Estimates for ideal, clean interfaces

According to ML-estimated r²SCAN+rVV10, the Ti(101̄0) [P6₃/mmc]/NdMg₂(110) [Fd3̄m] interface has a W_sep of 2.76 J/m².

At the ML-estimated r²SCAN+rVV10 level, the Ni(110) [Fm3̄m]/Ta₃Al₂C(100) [P4₁32] interface shows a W_sep of 4.58 J/m².

At the ML-estimated r²SCAN+rVV10 level, R3m NiS(11-20) on P6/mmm VB2(10-12) shows a W_sep of 3.07 J/m².

According to ML-estimated r²SCAN+rVV10, the Ni(100) [Fm3̄m]/BaNbO₃(110) [Pm3̄m] interface has a W_sep of 1.9 J/m².

At the ML-estimated r²SCAN+rVV10 level, the AlB₂(0001) [P6/mmm]/Sb₂Te(0001) [P3̄m1] interface shows a W_sep of 0.56 J/m².

At the ML-estimated r²SCAN+rVV10 level, Fm-3m ZrC(100) on I41md NbAs(001) shows a W_sep of 5.3 J/m².

At the ML-estimated r²SCAN+rVV10 level, Im-3m W(110) on Fm-3m PbS(111) (remark: this method failed a lab check: work of separation) shows a W_sep of 0.81 J/m².

According to ML-estimated r²SCAN+rVV10, the ThNi₂(0001) [P6/mmm]/Zr₅Te₆(101̄0) [P3̄m1] interface has a W_sep of 2.66 J/m².